Rough figures, taken from calculations and perturbed at random.

With exchange and correlation described by approximate HSE06 hybrid DFT, the 3D migration barrier for Cl_{i} migration in hexagonal gallium nitride (P6_3mc, wurtzite, q = +1) is about 1.35 eV.
Question: For Zn_{i} migration in hexagonal tungsten diselenide (P6_3/mmc, bulk 2H, q = +2), what is the E_m in the (0 0 1) plane in approximate HSE06 hybrid DFT? Answer: about 0.25 eV.
The approximate HSE06 hybrid DFT value of the migration barrier height along [0 0 1] for H_{i} migration in orthorhombic hafnium oxide (Pca2_1, polar orthorhombic, q = +1) is 0.71 eV.
The approximate r2SCAN meta-GGA result for the E_m in the (0 0 1) plane of diffusion of the O_{N}-V_{N} complex in hexagonal tantalum nitride (P-6m2, WC-type) is 3.46 eV.
The E_m in the (0 0 1) plane for Ti_{i} migration in hexagonal beryllium oxide (P6_3mc, wurtzite, q = +4) (remark: In r2SCAN another form that isn't compact lies up to 0.1 eV below the one that the barrier counts from), according to approximate HSE06 hybrid DFT, is about 1.81 eV.
Estimated 3D migration barrier for N_{i} migration in cubic cadmium telluride (F-43m, zinc-blende, q = 0, unpaired electrons: 1) (remark: The search reached its limit of time before it had tried every likely hop, so a lower path is likelier than usual) (approximate r2SCAN meta-GGA): 1.1 eV.
Entry for diffusion of the Cu_{Ru}-V_{Ru} complex in hexagonal ruthenium (P6_3/mmc, hcp): approximate r2SCAN meta-GGA 3D migration barrier = 2.2 eV.
